Estimated by a model fitted to DFT

ML-predicted DFT-HSE06 gives Fe on C's site next to Sn on C's site in 3C-SiC [F-43m] (remark: shallow levels aren't counted) a (1+/0) thermodynamic transition level above the valence band edge of 1.41 eV.
estimated DFT-HSE06 predicts that the W_In-Be_i complex in bixbyite diindium trioxide [#206] has a binding energy Eb (neutral pair from neutral constituents, positive = bound) of -0.53 eV.
ML-DFT-HSE06 gives the V_O-Cu_i complex in α-aluminum(III) oxide [#167] a binding energy Eb (EF at the CBM, positive = bound) of 2.46 eV.
estimated DFT-r2SCAN predicts that carbon hopping between interstitial positions in indium monophosphide (InP) [#216] (zinc-blende, +4 charge state) has a migration barrier of 1.77 eV.
surrogate DFT-HSE06 gives the Cu_Ga-O_i complex in zincblende gallium monoarsenide [#216] (remark: shallow levels aren't counted) a (1-/2-) thermodynamic transition level above the valence band edge of 0.62 eV.
ML-estimated DFT-HSE06 predicts that the Mg_Ge-Si_Ge complex in quartz-type germanium(IV) oxide (remark: shallow levels aren't counted) has a (1+/0) thermodynamic transition level above the valence band edge of 0.85 eV.
ML-estimated DFT-HSE06 gives an arsenic substitutional on silicon adjacent to a vanadium interstitial defect in alpha-quartz silicon(IV) oxide (remark: shallow levels aren't counted) a (3+/2+) thermodynamic transition level above the valence band edge of 1.49 eV.
surrogate DFT-HSE06 gives the Co_i-H_i complex in diamond cubic elemental silicon (remark: shallow levels aren't counted) a (2+/0) thermodynamic transition level above the valence band edge of 0.06 eV.
ML-estimated DFT-HSE06 predicts that Si on B's site next to interstitial Mn in h-BN [P63/mmc] (remark: shallow levels aren't counted) has a (2+/1+) thermodynamic transition level above the valence band edge of 1.29 eV.
surrogate DFT-HSE06 predicts that a vacancy of In next to interstitial O in InGaZnO4 [P2/m] (an ordered alloy) has a binding energy Eb (V_In (q = -3) + O_i (q = 0) -> (V_In-O_i) (q = -3), positive = bound) of 0.7 eV.
ML-DFT-HSE06 gives the Ca_Al-P_Al complex in w-aluminium nitride a binding energy Eb (Ca_Al (q = -1) + P_Al (q = +2) -> (Ca_Al-P_Al) (q = +1), positive = bound) of 1.4 eV.
ML-predicted DFT-HSE06 predicts that the Sc_Hf-N_i complex in monoclinic hafnium(IV) oxide [#14] has a binding energy Eb (Sc_Hf (q = -1) + N_i (q = +1) -> (Sc_Hf-N_i) (q = 0), positive = bound) of 0.62 eV.
ML-estimated DFT-HSE06 predicts that the N_O-Ta_Si complex in hafnon (hafnium(IV) silicate) has a binding energy Eb (N_O (q = 0) + Ta_Si (q = +1) -> (N_O-Ta_Si) (q = +1), positive = bound) of 0.18 eV.
estimated DFT-HSE06 predicts that Ca on Ga's site next to Re on Ga's site in wurtzite GaN [P63mc] has a binding energy Eb (EF at midgap, positive = bound) of 1.17 eV.
ML-predicted DFT-r2SCAN predicts that Te migration by the vacancy mechanism in YF3 [Pnma] (orthorhombic, on F's site, paired with a vacancy of F, charge 0) has a migration barrier of 1.49 eV.
ML-predicted DFT-r2SCAN gives copper hopping between interstitial positions in ordered Hf0.5Zr0.5O2 [#7] (ordered ferroelectric, -1 charge state) a migration barrier of 1.21 eV.
ML-DFT-HSE06 predicts that a scandium substitutional on calcium adjacent to a vanadium interstitial defect in cubic calcium difluoride has a binding energy Eb (Sc_Ca (q = +1) + vanadium_i (q = +2) -> (Sc_Ca-vanadium_i) (q = +3), positive = bound) of -0.82 eV.
ML-estimated DFT-HSE06 predicts that P migration by the interstitial mechanism in ZnO [P63mc] (wurtzite, charge -1) has a migration barrier of 1.27 eV.
surrogate DFT-HSE06 gives the Sr_Zn-Co_i complex in sphalerite zinc telluride a binding energy Eb (Sr_Zn (q = 0) + Co_i (q = 0) -> (Sr_Zn-Co_i) (q = 0), positive = bound) of 0.12 eV.
ML-DFT-HSE06 predicts that a vacancy of C next to interstitial Fe in C [Fd-3m] (remark: shallow levels aren't counted) has a (1+/0) thermodynamic transition level above the valence band edge of 1.6 eV.
surrogate DFT-HSE06 gives the Be_Zr-Mn_i complex in monoclinic zirconium(IV) oxide [#14] (remark: shallow levels aren't counted) a (2-/3-) thermodynamic transition level below the conduction band edge of 0.08 eV.
ML-DFT-r2SCAN gives O migration by the vacancy mechanism in CdTe [F-43m] (zinc-blende, on Te's site, paired with a vacancy of Te, charge +2) a migration barrier of 1.24 eV.
surrogate DFT-HSE06 gives the V_Se-Mn_i complex in zincblende zinc monoselenide [#216] a binding energy Eb (neutral pair from neutral constituents, positive = bound) of 1.38 eV.
ML-predicted DFT-HSE06 predicts that the Cr_i-H_i complex in beta-trisilicon tetranitride has a binding energy Eb (neutral pair from neutral constituents, positive = bound) of 2.7 eV.